Machine-learning estimates, not calculations

ML-estimated r2SCAN+rVV10 gives Cu (100) deposited on LaNi2 (110) an ideal work of separation of 3.25 J/m^2.

ML-estimated r2SCAN+rVV10 gives Be(0001) on TaN-ended TaN(0001) (ε-TaN structure) (remark: this method has passed no lab check, and failed one on pairs that react) an ideal work of separation of 1.88 J/m^2.

ML-estimated r2SCAN+rVV10 predicts that Co2MnGe (111) deposited on PbI2 (0001) (remark: this method failed a lab check: work of separation) has an ideal work of separation of 0.65 J/m^2.

ML-estimated r2SCAN+rVV10 gives Ni (111) on V2C (110) (remark: this method has passed no lab check, and failed one on pairs that react) an ideal work of separation of 4.24 J/m^2.